Machine-learning estimates for real and hypothetical materials (not simulated directly).

Li3Nb2O6 (R32) by ML-HSE06 => estimated VBM–CBM gap 0.00 eV
MgYPTe (P1) by ML-HSE06 => estimated VBM–CBM gap 1.53 eV
Ti8OsCu2Ru (P2/c) by ML-HSE06+D3 => estimated VBM–CBM gap 0.00 eV
BaSnI4 (C2/m) by ML-evGW0 => estimated VBM–CBM gap 3.75 eV
SrSiGe3O9 (P4/m) by ML-HSE06 => estimated VBM–CBM gap 5.07 eV
BaLuAgSe3 (Cmcm) by ML-HSE06 => estimated VBM–CBM gap 2.10 eV
GdLu7Mo12O48 (P1) by ML-DD-RSH-CAM with spin-orbit coupling => estimated VBM–CBM gap 7.09 eV
Hf4Zr11MoO32 (P1) by ML-HSE06 => estimated VBM–CBM gap 2.98 eV
Ag2FeSiSe4 (Pmn21) by ML-HSE06 => estimated VBM–CBM gap 2.12 eV
Cr2SbS6 (C2/m) by ML-HSE06 => estimated VBM–CBM gap 0.00 eV
CrSn7O16 (C2) by ML-GW (G₀W₀@r²SCAN) => estimated VBM–CBM gap 2.00 eV
Al3Zn2Ga9Si2P16 (P-1) by ML-GW (G₀W₀@HSE06) => estimated VBM–CBM gap 2.46 eV
Ta6O5C2 (I4/mmm) by ML-HSE06 => estimated VBM–CBM gap 0.00 eV
Al2TeS2 (R3m) by ML-HSE06+D3 => estimated VBM–CBM gap 2.27 eV
ScBr3 (C2/m) by ML-HSE06 => estimated VBM–CBM gap 3.92 eV
Si6O3N6 (P21) by ML-HSE06 => estimated VBM–CBM gap 6.66 eV